{"compound": "RbK3Cd2Sn2", "space_group": "No. 36", "system": "Sn_K + K_Sn antisite pair, charge: 0", "method": "ML-r2SCAN+rVV10", "total energy change on exchanging the positions of two nearby atoms [eV]": 1.43}
{"compound": "Sc15Ru8OsZn7Si", "space_group": "Cm", "system": "(110) surface", "method": "ML-PBEsol", "specific surface energy [J/m2]": 1.67}
{"compound": "Cs2RbSbF6", "space_group": "No. 87", "system": "(100) surface", "method": "ML-r2SCAN+rVV10", "ionization potential (IP) [eV]": 5.48}
{"compound": "BaSrPtAl", "space_group": "No. 8", "method": "ML-r2SCAN", "Drude plasma frequency [eV]": 2.82}
{"compound": "ZnSc4Si5O17", "space_group": "P21/m", "method": "ML-r2SCAN", "conduction-band effective mass [m_0]": 3.7}
{"compound": "Ra2OSe", "space_group": "P4/nmm", "system": "Se vacancy", "method": "ML-r2SCAN+rVV10 with HSE06 band edges", "remark": "further charges may be stable", "trap level Et − Ev (1+/0) [eV]": 2.69}
{"compound": "ZrReSi2", "space_group": "No. 55", "system": "neutral missing Zr atom (v_Zr), Zr-rich regime", "method": "ML-r2SCAN", "defect formation energy [eV]": 3.85}
{"compound": "PbS", "space_group": "Fm-3m", "system": "Tl on Pb's site", "method": "ML-r2SCAN+rVV10 with HSE06 band edges", "remark": "further charges may be stable", "trap level Et − Ev (1+/0) [eV]": 0.03}
{"compound": "amorphous C:H (70 at.% C and 30 at.% H, mass density 1.373 g cm⁻³)", "method": "ML-r2SCAN+rVV10", "remark": "a learned potential made the glass", "Young modulus [GPa]": 58}
{"compound": "P63/mmc Be(0001) on Pnma YCoO3(100)", "method": "ML-r2SCAN+rVV10 with HSE06 band edges", "remark": "this method failed a lab check", "n-SBH [eV]": 0.76}
{"compound": "V6Rh16Ga7", "space_group": "No. 225", "method": "ML-r2SCAN", "remark": "without LO-TO splitting", "highest-frequency Γ mode without LO–TO splitting [1/cm]": 281}
{"compound": "Lu2Ge2O7", "space_group": "No. 12", "method": "ML-G0W0 with spin-orbit coupling", "estimated electronic band gap [eV]": 6.57}
{"compound": "AgSb3S6", "space_group": "No. 11", "method": "ML-r2SCAN+rVV10", "formation energy from the elements [eV per atom]": -0.19}
{"compound": "Rh(100)/FeGa3(001), coincidence cell 2", "method": "ML-r2SCAN+rVV10", "remark": "this method failed a lab check", "work of separation per unit area [J/m2]": 4.55}
{"compound": "ReZn2", "space_group": "P6422", "method": "ML-r2SCAN", "αV/3 at room temperature [ppm/K]": 10.5}
{"compound": "TaNb2Sn", "space_group": "No. 40", "method": "ML-r2SCAN", "resistivity ρ at 300 K [μΩ cm]": 174}
{"compound": "ML arsenene in contact with 1T-TaSe2", "method": "ML-r2SCAN+rVV10 with HSE06 band edges", "remark": "this method failed a lab check", "n-SBH [eV]": 1.26}
{"compound": "BSe", "space_group": "No. 51", "method": "ML-r2SCAN+rVV10", "bulk modulus K [GPa]": 49.1}
{"compound": "Na9Sr7Mg7Cu7O22", "space_group": "No. 152", "method": "ML-r2SCAN+U", "remark": "without LO-TO splitting", "highest-frequency Γ mode without LO–TO splitting [1/cm]": 709}
{"compound": "TiNiSn(110)/Lu(0001)", "method": "ML-r2SCAN+rVV10", "remark": "this method failed a lab check", "work of separation per unit area [J/m2]": 3.34}
{"compound": "Pb4Ru4Cl13", "space_group": "No. 216", "system": "neutral missing Cl atom (v_Cl), Cl-rich regime", "method": "ML-r2SCAN", "defect formation energy [eV]": 2.63}
{"compound": "Sr2CaP2", "space_group": "Cmc21", "method": "ML-r2SCAN+rVV10", "average lattice thermal conductivity κL at room temperature without isotope scattering (Boltzmann transport equation, r2SCAN) [W/m·K]": 2.09}
{"compound": "Ce2Al3Ge4", "space_group": "No. 64", "method": "ML-PBEsol", "resistivity ρ at 300 K [μΩ cm]": 65}
{"compound": "ML GaS in contact with TiC(100)", "method": "ML-r2SCAN+rVV10 with HSE06 band edges", "remark": "this method failed a lab check", "n-SBH [eV]": 0.73}